an ML model of a dielectric-dependent hybrid + spin-orbit coupling predicts that KTa0.5Nb0.5O3/YInO3 on AgNbO3(001) (remark: this method failed a lab check) has a band offset CBM(YInO3) − CBM(KTa0.5Nb0.5O3) of 1.79 eV.
ML-HSE06 gives Sn on Bi's site in Bi4Ge3O12 in I-43d (remark: further charges may be stable) a (0/-) CTL above the VBM of 2.33 eV.
ML-r²SCAN predicts that Zn3LaRhSe6 in R-3c has a predicted bandgap of 1.11 eV.
ML-HSE06 with spin-orbit coupling where it matters, averaged at 300 K, over all directions predicts that Cd3WN4 in No. 31 has an average effective mass of holes with the HSE06 hybrid functional of 1.33 m0.
ML-r²SCAN gives the Ba2Mg3BeN4(1 0 0) surface in No. 140 a specific surface energy of 0.85 J/m2.
an ML model of a learned potential gives amorphous Mg69Si31 oxynitride with 16% N a specific mass of 2.84 g/cm^3.
ML-HSE06 + spin-orbit coupling predicts that InP0.875Sb0.125/In0.25Al0.75As on InP0.875Sb0.125(001) (remark: this method failed a lab check) has a band offset CBM(In0.25Al0.75As) − CBM(InP0.875Sb0.125) of 0.59 eV.
ML-r²SCAN gives Cs3HS2O8 in No. 2 a static dielectric constant ε_0 of 6.7.
ML-r2SCAN+rVV10 with HSE06 band edges gives Pnma Ca2Sn (001) contacted by Pnma HfSi (210) (remark: this method failed a lab check) a Schottky barrier height for electrons of 0.47 eV.
ML-r2SCAN+rVV10 with HSE06 band edges predicts that F-43m TiNiSn(100) on Pnna GeAsSe(001) has a band offset VBM(TiNiSn) − VBM(GeAsSe) of 0.72 eV.
ML-r²SCAN gives the a-HfSiO4/crystalline WAlN2 interface, with 7 O/nm² at the interface (remark: a learned potential made the glass) a work per unit area to separate the interface without relaxation of 3.16 J/m2.
ML-r2SCAN+D3 gives amorphous Se73Sb16Ge11 (remark: a learned potential made the glass) a form. energy of -0.10 eV/atom.